These calculated values have been blurred a little, so none is exact

According to approximate r²SCAN, interstitial lanthanum (La_i) diffusion in bulk 2H-WSe2 (q = +3) (remark: r2SCAN's barrier changed by -0.38 eV from the smaller supercell to the larger, so it may not be converged in the cell's size) has a migration barrier (within the (0 0 1) plane) of 2.18 eV. According to approximate HSE, hafnium replacing aluminum next to carbon replacing oxygen (Hf_Al–C_O) in α-Al2O3 has a transition level above valence band (+2/+1) of 2.69 eV. According to approximate HSE, a native oxygen interstitial next to zirconium replacing yttrium (O_i–Zr_Y) in C-type Y2O3 has a binding energy (positive if they attract) (Zr_Y(+1) + O_i(+1) → Zr_Y–O_i(+2)) of -0.15 eV. At the approximate HSE level, a native nitrogen interstitial next to germanium replacing gallium (N_i–Ge_Ga) in wurtzite GaN (#186) shows a transition level above valence band (+2/+1) of 1.23 eV.